Approximate values: calculated results with some random noise added.

With exchange and correlation described by approximate r²SCAN (VASP, on a learned potential's structure, coarse mesh), the E$_{seg}$ per defect for a Σ13(320) grain boundary in Rh with N for its tight atom is about 0.23 eV.
The approximate r²SCAN (Ansatz, on a learned potential's structure, mesh ang: 32) number for the E$_{seg}$ per defect of the W Σ9(114) grain boundary with O at interstitial site 1 (2× supercell) is -3.0 eV.
In the approximate r²SCAN description of a Σ5(210) grain boundary in Rh with P in hole 1 and its roomy atom taken out, the E$_{seg}$ per defect is -2.01 eV.
Our approximate r²SCAN estimate of the E$_{seg}$ per defect for a Σ17(410) grain boundary in Co with F in hole 1 and F in hole 3 is -2.42 eV.
The predicted E$_{seg}$ per defect for a Σ11(113) copper grain boundary containing interstitial carbon at position 1 in a 4-fold supercell, using approximate r²SCAN, is about -0.64 eV.
The table lists the approximate r²SCAN E$_{seg}$ per defect for the Cu Σ3(112) grain boundary with P substituted at the loose site as -0.16 eV.
For the E$_{seg}$ per defect of a Σ3(111) grain boundary in Mo with O in hole 1 and S in hole 3 and its roomy atom taken out and S for its tight atom, approximate r²SCAN (Ansatz, on a learned potential's structure, mesh ang: 32) yields -1.58 eV.
Method: approximate r²SCAN; property: E$_{seg}$ per defect; structure: a (10-12) grain boundary in Ru with O in hole 2; value: about -1.98 eV.
In approximate r²SCAN, the E$_{seg}$ per defect associated with a Σ3(111) grain boundary in Cu with C in hole 3, in a 2-fold cell is about 0.26 eV.
